Rough figures, taken from calculations and perturbed at random.

The approximate DFT (r2SCAN) number for the solute-vacancy binding energy (positive = attractive) of V_Ir-mediated Al_Ir diffusion in iridium (Ir) (Fm-3m, fcc) is about 0.0 eV.
Approximate DFT (r2SCAN) solute-vacancy binding energy (positive = attractive) for V_Ir-mediated Mn_Ir diffusion in iridium (Ir) (Fm-3m, fcc): about -0.16 eV.
The approximate DFT (r2SCAN) data give the solute-vacancy binding energy (positive = attractive) for V_Al-mediated Cr_Al diffusion in aluminum (Al) (Fm-3m, fcc) (remark: The lowest form has the vacancy as far from the guest as the definition allows, so they may repel, and be kept together only by the definition) as about 0.08 eV.
Note that the approximate DFT (r2SCAN) solute-vacancy binding energy (positive = attractive) for Ta migration by the vacancy mechanism in W (Im-3m, bcc, on W's site, paired with a vacancy of W) is about -0.04 eV.
Our approximate DFT (r2SCAN) estimate of the solute-vacancy binding energy (positive = attractive) for Zn migration by the vacancy mechanism in Ta (Im-3m, bcc, on Ta's site, paired with a vacancy of Ta) is 0.36 eV.
The approximate DFT (r2SCAN) prediction for the solute-vacancy binding energy (positive = attractive) of V_Mo-mediated Pt_Mo diffusion in molybdenum (Mo) (Im-3m, bcc) is about 0.65 eV.
For Co migration by the vacancy mechanism in Ir (Fm-3m, fcc, on Ir's site, paired with a vacancy of Ir), the solute-vacancy binding energy (positive = attractive) expected from approximate DFT (r2SCAN) is about -0.1 eV.
